Surrogate-model predictions

According to ML-r²SCAN+rVV10, a TbHg(111)/InBr(110) junction (remark: this method failed a lab check: work of separation) has a work of separation W_sep of 2.15 J/m^2. According to ML-r²SCAN+rVV10, a Ti5Si3(10-10)/Ta3Al2C(100) junction has a work of separation W_sep of 4.1 J/m^2. At the ML-r²SCAN+rVV10 level, a NbSb2(10-1)/cubic C(110) junction (remark: this method failed a lab check: work of separation) shows a work of separation W_sep of 2.07 J/m^2. According to ML-r²SCAN+rVV10, a VH2(111)/Ru(0001) junction has a work of separation W_sep of 4.02 J/m^2. According to ML-r²SCAN+rVV10, a BaAg2(011)/Mg3P2O8(011) junction (remark: this method failed a lab check: work of separation) has a work of separation W_sep of 0.66 J/m^2. According to ML-r²SCAN+rVV10, a MgB2(10-11)/CaO2H2(0001) junction (remark: this method failed a lab check: work of separation) has a work of separation W_sep of 0.46 J/m^2. At the ML-r²SCAN+rVV10 level, a Ti2AlN(0001)/InF3(10-14) junction (remark: this method failed a lab check: work of separation) shows a work of separation W_sep of 3.96 J/m^2. According to ML-r²SCAN+rVV10, an YGe3(010)/NaF(100) junction (remark: this method failed a lab check: work of separation) has a work of separation W_sep of 0.57 J/m^2. At the ML-r²SCAN+rVV10 level, a V8N(100)/Zn2SnO4(010) [spinel (110)] junction (remark: this method failed a lab check: work of separation) shows a work of separation W_sep of 4.44 J/m^2. At the ML-r²SCAN+rVV10 level, I4/mmm NbPd3(112) on R-3c RhF3(0001) (remark: this method failed a lab check: work of separation) shows a work of separation W_sep of 2.75 J/m^2. According to ML-r²SCAN+rVV10, a PtGe2(010)/HgI2(001) junction (remark: this method failed a lab check: work of separation) has a work of separation W_sep of 0.33 J/m^2. According to ML-r²SCAN+rVV10, a NiSi(001)/NiSi2(111) junction has a work of separation W_sep of 2.59 J/m^2. At the ML-r²SCAN+rVV10 level, a LaZn(110)/BaSnO3(110) junction (remark: this method failed a lab check: work of separation) shows a work of separation W_sep of 2.92 J/m^2. At the ML-r²SCAN+rVV10 level, a Ba2NF(10-14)/Li2Te(111) junction shows a work of separation W_sep of 0.71 J/m^2. According to ML-r²SCAN+rVV10, a V3B4(001)/TiO2(100) (P4_2/mnm) junction (remark: this method failed a lab check: work of separation) has a work of separation W_sep of 2.41 J/m^2. According to ML-r²SCAN+rVV10, a hexagonal La(0001)/NaF(100) junction (remark: this method failed a lab check: work of separation) has a work of separation W_sep of 0.46 J/m^2.